| Compound | Theory | Energy per unit interface area [J/m²] |
|---|---|---|
| SiGe(100)–Nb₃Ga interface | ML-r²SCAN | 0.41 |
| AlSb(110)–Ir interface | ML-r²SCAN | 0.03 |
| InGaP₂(110)–VSb₂ interface | ML-r²SCAN | 0.77 |
| CdSe(0001)–GdSi interface | ML-r²SCAN | -1.20 |
| Ta2C on β-Ga2O3(-201) | ML-r²SCAN | -1.13 |
| F-terminated diamond(110)–ScIn₃ interface | ML-r²SCAN | -4.48 |
| VPd2 on InGaP2(001) | ML-r²SCAN | -0.05 |
| CrB on AlN(10-10) | ML-r²SCAN | 3.56 |